{"compound": "Sn3PtS8", "space_group": "R-3m, No. 166", "method": "ML-r2SCAN and r2SCAN+rVV10", "electronic permittivity": 7.54}